Learned estimates of DFT results for possibly hypothetical materials

Within ML-r2SCAN meta-GGA, Li9Sn3RhO12 (space group C2/c) is found to have a bulk modulus K of 102 GPa.
Within ML-r2SCAN+rVV10, orthorhombic Tl<sub>4</sub>AtBr<sub>3</sub> (space group Cmmm) is found to have a bulk modulus K of 20.3 GPa.